Source of all values: a machine-learned model estimating the named method's output, not calculations or measurements. Some random noise has been added.

As for an interstitial Mn atom trapped by the vacancy-centred Te2V cluster in silicon, the capture energy (drop in energy on adding one neutral interstitial to the neutral cluster) with estimated HSE06 comes out at about 2.29 eV.
In the case of a pair of adjacent defects in Ge (Fd-3m) comprising Ru on the Ge sublattice and the Pd_Ge substitutional defect, the pair dissociation energy (energy needed to split the neutral pair into isolated neutral defects) from estimated HSE06 is 0.0 eV.
Estimated HSE06 | an extra Pt atom between lattice sites held at the Se3V cluster in Ge (Fd-3m) (remark: all defects neutral) | binding energy of the added interstitial | 1.6 eV
Note on the Co interstitial attached to the InV cluster in silicon: capture energy (drop in energy on adding one neutral interstitial to the neutral cluster) with estimated HSE06 is 2.7 eV.
At the estimated HSE06 level, the interstitial trapping energy (energy before capture minus energy after, neutral charge states throughout) for the defect in germanium made by adding an interstitial Ni atom to a monovacancy with two B substituted in its first shell is 3.15 eV.
The estimated HSE06 prediction for the sequential binding energy (energy with which the preformed neutral cluster holds one further neutral interstitial) of the vacancy-dopant cluster S2V in silicon with interstitial Pd attached is 3.1 eV.
In estimated HSE06, the total binding energy (fully separated minus clustered, neutral charge states throughout) associated with a vacancy whose nearest neighbours include one Mg and three Ga in Ge (Fd-3m) is 2.83 eV.
According to estimated HSE06, the trap binding energy (last interstitial only, all species neutral, positive if trapped) for one Au atom in an interstitial position attached to the SbV complex in germanium equals 3.8 eV.
Density functional theory with estimated HSE06 puts the cluster binding energy (isolated neutral vacancy and dopants minus the neutral cluster) for the vacancy-centred TeMg3V cluster in Si at 7.2 eV.
Estimated HSE06 | Cr at a site normally held by Si and substitutional C on the Ge site side by side in SiGe | neutral-state binding energy | about 1.1 eV
[estimated HSE06] The pair binding strength (energy by which the neutral pair lies below its separate neutral constituents) for a defect pair in germanium with one P atom in place of a host Ge atom next to Se on a host lattice site is about 0.8 eV.
Going by estimated HSE06, the pair binding energy (neutral charge states, negative if unbound) for a substitutional Nb atom adjacent to substitutional O in silicon should be 2.2 eV.
If you need the pairing energy (isolated neutral defects minus neutral pair, positive if bound) for the nearest-neighbour configuration of Cd on a host lattice site and Pt at an interstitial site in Si (Fd-3m), estimated HSE06 gives about 1.6 eV.
As for SiGe (F-43m) with substitutional Li on the Ge site sitting right next to one Hf atom in place of a host Si atom, the neutral complex binding energy with estimated HSE06 comes out at 2.8 eV.
The value we adopt for the estimated HSE06 interstitial binding energy (relative to the existing neutral cluster and a distant neutral interstitial, positive if bound) of the complex formed when the Na_i defect joins a single Be2V defect in germanium is 3.1 eV.
Estimated HSE06 | the nearest-neighbour pair of In on the Si sublattice and Ga occupying one Si site in Si (Fd-3m) (remark: all defects neutral) | binding energy | 0.4 eV
In estimated HSE06, the binding energy (energy released when two neutral defects form a neutral pair) associated with the 1NN complex of substitutional Nb on the Si site with an extra Hf atom between lattice sites in Si is about 1.7 eV.
Estimated HSE06 puts the binding energy (cost of moving the two defects far apart, all species neutral) for the Ni interstitial as a nearest neighbour of interstitial Hf in SiGe, ordered as zinc blende (the real alloy is random) at about 0.7 eV.
